Machine-learning estimates, not calculations

estimated r²SCAN+rVV10 gives TaSi2 (10-10) on Hf (0001) a work of separation of 4.22 J/m2.
estimated r²SCAN+rVV10 gives NdPt2 (111) on NaBiO3 (0001) (remark: this method failed a lab check: work of separation) a work of separation of 3.74 J/m2.
estimated r²SCAN+rVV10 predicts that Pm-3m TbHg(100) on Pnma Ir3Si4(100) has a work of separation of 3.55 J/m2.
estimated r²SCAN+rVV10 gives R-3m CaCN2(01-12) on F-43m CuCl(110) a work of separation of 0.91 J/m2.
estimated r²SCAN+rVV10 gives Ir2Si (001) on Ru (10-11) a work of separation of 4.58 J/m2.
estimated r²SCAN+rVV10 gives Bi2O2Te (103) on CsAu (110) a work of separation of 0.61 J/m2.
estimated r²SCAN+rVV10 gives LuIr2 (111) on Cu3Au (100) a work of separation of 3.81 J/m2.
estimated r²SCAN+rVV10 predicts that Fm-3m YH2(110) on I-42m Cu2CdSiTe4(001) (remark: this method failed a lab check: work of separation) has a work of separation of 1.34 J/m2.
estimated r²SCAN+rVV10 predicts that bcc W (110) on RbAu (100) (remark: this method failed a lab check: work of separation) has a work of separation of 1.63 J/m2.
estimated r²SCAN+rVV10 gives YCu5 (10-10) on HfRu (100) a work of separation of 4.2 J/m2.
estimated r²SCAN+rVV10 gives Hf (0001) on PdTe2 (0001) a work of separation of 2.58 J/m2.
estimated r²SCAN+rVV10 predicts that BaNbO3 (100) on MnAs (10-10) has a work of separation of 1 J/m2.
estimated r²SCAN+rVV10 predicts that Zn3Mo2O9 (001) on MgTe (11-20) has a work of separation of 1.21 J/m2.
estimated r²SCAN+rVV10 gives MoP2 (010) on Tm (0001) a work of separation of 3.49 J/m2.
estimated r²SCAN+rVV10 predicts that Pt2B (0001) on LaYO3 (110) (remark: this method failed a lab check: work of separation) has a work of separation of 1.58 J/m2.
estimated r²SCAN+rVV10 gives I4/mcm Mo5Si3(110) on Pm-3m YbPd(110) a work of separation of 2.77 J/m2.
estimated r²SCAN+rVV10 gives BeAl2O4 (010) on CaTe (100) a work of separation of 1.02 J/m2.
estimated r²SCAN+rVV10 gives I4/mmm NbGa3(001) on Pnma SrZrO3(010) (remark: this method failed a lab check: work of separation) a work of separation of 1.28 J/m2.
estimated r²SCAN+rVV10 predicts that Ba(110) on W2C(111) (ζ-Fe2N structure) (remark: this method has passed no lab check, and failed one on pairs that react) has a work of separation of 2.01 J/m2.
estimated r²SCAN+rVV10 predicts that Cu (111) on Sc2Si2O7 (110) (remark: this method failed a lab check: work of separation) has a work of separation of 0.74 J/m2.
estimated r²SCAN+rVV10 predicts that P42/n Nb3Si(110) on Fd-3m Fe3O4(111) has a work of separation of 3.32 J/m2.
estimated r²SCAN+rVV10 gives Mo2N (101) on Ho2O2Se (0001) (remark: this method failed a lab check: work of separation) a work of separation of 2.24 J/m2.
estimated r²SCAN+rVV10 gives WN (10-10) on NiS (11-20) a work of separation of 0.96 J/m2.
estimated r²SCAN+rVV10 gives Y4C5 (010) on FePd (001) a work of separation of 3.8 J/m2.
estimated r²SCAN+rVV10 predicts that Cu (111) on CoPt (101) has a work of separation of 3.58 J/m2.
estimated r²SCAN+rVV10 predicts that YbSi2 (11-21) on TaP (103) has a work of separation of 1.93 J/m2.
estimated r²SCAN+rVV10 gives Mn2Au (001) on NbP (001) a work of separation of 4.59 J/m2.
estimated r²SCAN+rVV10 gives Pd4Se (001) on AlP (100) (remark: this method failed a lab check: work of separation) a work of separation of 3.47 J/m2.
estimated r²SCAN+rVV10 gives ZrB2 (10-11) on Th2N2Te (101) (remark: this method failed a lab check: work of separation) a work of separation of 1.1 J/m2.
estimated r²SCAN+rVV10 predicts that Na2O (111) on La2O2S (01-11) has a work of separation of 0.44 J/m2.
estimated r²SCAN+rVV10 predicts that Au (100) on PbF2 (110) (remark: this method failed a lab check: work of separation) has a work of separation of 0.54 J/m2.
estimated r²SCAN+rVV10 gives NbAs (101) on MgSb2O6 (100) (remark: this method failed a lab check: work of separation) a work of separation of 2.58 J/m2.